README: all listed values are machine-learned estimates of what the stated method would give and should not be cited as calculations or measurements. Some random noise has been added.

For the Au(111)/RuO2(101) interface with a sheet density of 7.2e14 B atoms per cm² (remark: not checked against measurements), the relaxed work of separation (impurity left on the energetically preferred surface) expected from estimated r2SCAN meta-GGA is 0.65 J m⁻².
In the case of a pair made of a S-on-As substitution and S at an interstitial site in zinc blende GaAs, the pairing energy (isolated defects minus complex) for neutral pair from neutral constituents from estimated HSE06 hybrid DFT is 1.3 eV.
With estimated HSE06 hybrid DFT, the complex binding energy (neutral defects, positive means attraction) for the Mn-Zn pair (Mn_i–Zn_i) in rhombohedral lanthanum aluminate (R-3c) is 1.41 eV.
The complex binding energy (energy released on pairing) for neutral pair from neutral constituents that estimated HSE06 hybrid DFT assigns to Br on O's site next to Co on Hf's site in monoclinic HfO2 (P21/c) is 6.1 eV.
With estimated HSE06 hybrid DFT, the binding energy of the added interstitial for the Cr_i defect held at a vacancy with four Sn on neighbouring lattice sites in Ge (remark: all defects neutral) is 1.83 eV.
The estimated r²SCAN+rVV10 result for the relaxed work of separation (impurity left on the energetically preferred surface) of the Pd(001)/CaO(001) boundary decorated with an amount of B equivalent to 0.50 ML (remark: this method failed a lab check: a work of adhesion's change between two substrates) is 2.1 J m⁻².
When Mg on Sn's site next to Sb on O's site in alpha-SnO (P4/nmm) is treated with estimated HSE06 hybrid DFT, the binding energy (positive if they attract) (between neutral defects) is about 0.1 eV.
With exchange and correlation described by estimated HSE06 hybrid DFT, the binding energy (positive if they attract) (between neutral defects) for interstitial vanadium paired with a Se-for-As substitution in CuAu-I ordered InGaAs2 (P-4m2, ordered mixed crystal) is 0.3 eV.
Modelling interstitial C attached to the Te3V cluster in α-germanium with estimated HSE06 hybrid DFT, one finds that the trapping energy (energy released when the neutral cluster binds one more neutral interstitial) is 1.39 eV.
Q: What is the estimated r2SCAN meta-GGA dopant segregation energy for the Y2In/SiGe(001) heterointerface hosting an extra Zn atom between lattice sites (remark: an idealized interface)? A: about -2.8 eV.
Question: For one In atom in place of a host Ge atom at the boundary between Ge(111) and a film of Y3Si5 (AlB2 type with ordered vacancies) (remark: an idealized interface), what is the best-site segregation energy (interface minus semiconductor interior) in estimated r2SCAN meta-GGA? Answer: -0.14 eV.
Going by estimated r2SCAN meta-GGA, the segregation energy (negative when the best interface site is more stable than a site inside the semiconductor) for one H atom in an interstitial position at the interface of Ge(110) with an overlayer of Gd3Si5 (remark: an idealized interface) should be -2.52 eV.
